Estimates only: a machine-learned model predicted what each named method would give, and no value below is a calculation or measurement. Some random noise has been added.

In this work, the pair dissociation energy (energy needed to split the neutral pair into isolated neutral defects) for bixbyite In2O3 containing Re on the In sublattice and a vacant In site as nearest neighbours at the ML-estimated HSE06 level is 3.8 eV.
If ML-estimated HSE06 is used for the defect in Si (Fd-3m) made by adding the N interstitial to a vacancy decorated with one N on adjacent substitutional sites, the resulting sequential binding energy (energy with which the preformed neutral cluster holds one further neutral interstitial) is about 4.7 eV.
We consider an adsorbed S atom next to the P_W substitutional defect in monolayer WSe2 (remark: all defects neutral), for which the ML-estimated HSE06 pair binding energy is about 0.3 eV.
[ML-estimated HSE06] The stepwise interstitial binding energy for the complex formed when Cu at an interstitial site joins the TeV cluster in Si (Fd-3m) (remark: all defects neutral) is about 3.90 eV.
Density functional theory with ML-estimated r2SCAN+rVV10 puts the relaxed interfacial work of separation for the interface between CuZn(110) and ζ-Fe2N-type Mo2C(111) containing 5.4 atoms/nm² of H (remark: this method has passed no lab check, and failed one on pairs that react) at 1.96 J/m².
According to ML-estimated r2SCAN, the interface segregation energy for the S-on-Si substitution placed at the Rh2Ge (Co2Si type)-on-Si(001) interface (remark: an idealized interface) equals -2.7 eV.
The predicted work of separation for Ag(001)/V-ended cubic perovskite-type SrVO3(001) with 0.44 ML of Cl between film and substrate (remark: this method has passed no lab check, and failed one on pairs that react), using ML-estimated r2SCAN+rVV10, is 0.8 J/m2.
The ML-estimated HSE06 number for the pair binding energy (energy of the isolated neutral defects minus that of the neutral pair) of the Ni-on-Si substitution with a single Hf atom replacing Si as its nearest neighbour in SiGe (F-43m) is 1.08 eV.
